Learned estimates of DFT results for known or invented materials (not first-principles results).

- Mg$_{6}$Ga$_{2}$Al in C2/m: ML-DFT (r2SCAN) C$_{66}$ 23 GPa